Task: estimate the ML-r2SCAN+rVV10 on a learned potential's paths result for S vacancy (Va_{S}) diffusion in Hg₇AlHf₄Po₇S₂₂ (Pmn2₁) (path: the easiest).
Answer: migration barrier 0.9 eV

Q: What does ML-r2SCAN on a learned potential's paths give for Ca vacancy (Va_{Ca}) diffusion in CaGe₂ (calcium digermanide) (R3̄m) (path: the easiest)?
A: The migration barrier is 1.1 eV.

Q: What does ML-HSE06 on a learned potential's paths give for O migration by the vacancy mechanism in AgV2(PO4)3 (R-3c) (charge: -2, path: the easiest)?
A: The migration barrier is 0.6 eV.

Q: What does ML-r2SCAN+U on a learned potential's paths give for Fe migration by the interstitial mechanism in FeCoO3 (R-3) (charge: 2, path: the easiest)?
A: The migration barrier is 1.7 eV.

Q: What does ML-r2SCAN+rVV10 on a learned potential's paths give for Mgᵢ migration in MgSe (magnesium selenide) (P6₃mc) (ion charge: 2, path: the easiest)?
A: The migration barrier is 0.7 eV.

Task: estimate the ML-r2SCAN on a learned potential's paths result for Zn vacancy (Va_{Zn}) diffusion in In₂ZnSO₆ (R3) (ion charge: 2, path: the easiest).
Answer: migration barrier 1.9 eV

Task: estimate the ML-r2SCAN on a learned potential's paths result for Ir migration by the vacancy mechanism in CsIr2O4 (P21/m) (charge: 2, path: the easiest).
Answer: migration barrier 2.1 eV

Task: estimate the ML-HSE06 on a learned potential's paths result for Sn vacancy (Va_{Sn}) diffusion in SnInAu₂ScTh (I4̄) (path: the easiest).
Answer: migration barrier 1.9 eV

Task: estimate the ML-r2SCAN on a learned potential's paths result for Y vacancy (Va_{Y}) diffusion in Y₂W₃O₁₂ (yttrium tungstate) (C2/c) (ion charge: 2, path: the easiest).
Answer: migration barrier 2.4 eV

Q: What does ML-HSE06 on a learned potential's paths give for Scᵢ migration in Bi₂Pa₃Sc₂Lu₃O₁₉ (R3̄) (ion charge: 2, path: the easiest)?
A: The migration barrier is 1.7 eV.

Q: What does ML-r2SCAN+rVV10 on a learned potential's paths give for Sᵢ migration in BeSr₂S₃ (Cc) (path: the easiest)?
A: The migration barrier is 0.4 eV.

Task: estimate the ML-r2SCAN+rVV10 on a learned potential's paths result for Se vacancy (Va_{Se}) diffusion in HgBaSe₂ (Pca2₁) (ion charge: -2, path: the easiest).
Answer: migration barrier 0.7 eV

Q: What does ML-HSE06 on a learned potential's paths give for O migration by the vacancy mechanism in Y2O2(CN2) (P-3m1) (charge: -2, path: the easiest)?
A: The migration barrier is 0.6 eV.

Task: estimate the ML-r2SCAN+rVV10 on a learned potential's paths result for S migration by the vacancy mechanism in Ce2PuS6 (Immm) (charge: -2, path: the easiest).
Answer: migration barrier 0.6 eV

Task: estimate the ML-HSE06 on a learned potential's paths result for Sn vacancy (Va_{Sn}) diffusion in Sn₆Ge (P4₂/ncm) (path: the easiest).
Answer: migration barrier 0.3 eV

Q: What does ML-r2SCAN on a learned potential's paths give for Ga vacancy (Va_{Ga}) diffusion in Ga₂Ge₄O₁₁ (P1̄) (ion charge: 2, path: the easiest)?
A: The migration barrier is 1.6 eV.

Task: estimate the ML-HSE06 on a learned potential's paths result for S migration by the vacancy mechanism in CsErS2 (P63/mmc) (charge: -2, path: the easiest).
Answer: migration barrier 1.3 eV

Q: What does ML-r2SCAN on a learned potential's paths give for Sc vacancy (Va_{Sc}) diffusion in ScMg₃S₄ (Cmmm) (path: the easiest)?
A: The migration barrier is 2.0 eV.

Task: estimate the ML-r2SCAN on a learned potential's paths result for Mn vacancy (Va_{Mn}) diffusion in SnMn₃ (P6₃/mmc) (path: the easiest).
Answer: migration barrier 0.7 eV

Q: What does ML-HSE06 on a learned potential's paths give for Ba vacancy (Va_{Ba}) diffusion in Ba₂SiO₄ (barium orthosilicate) (Pnma) (ion charge: 2, path: the easiest)?
A: The migration barrier is 1.6 eV.

Q: What does ML-r2SCAN+rVV10 on a learned potential's paths give for Agᵢ migration in ScAgBaTe₂Se (Cmcm) (ion charge: 1, path: the easiest)?
A: The migration barrier is 0.4 eV.

Q: What does ML-HSE06 on a learned potential's paths give for Mg migration by the interstitial mechanism in MgCd3S4 (P-4m2) (charge: 2, path: the easiest)?
A: The migration barrier is 1.0 eV.

Q: What does ML-r2SCAN on a learned potential's paths give for Er vacancy (Va_{Er}) diffusion in ErOSeH (P4/nmm) (ion charge: 3, path: the easiest)?
A: The migration barrier is 2.4 eV.

Task: estimate the ML-r2SCAN on a learned potential's paths result for O vacancy (Va_{O}) diffusion in CdAcPO (R3̄m) (ion charge: -2, path: the easiest).
Answer: migration barrier 1.5 eV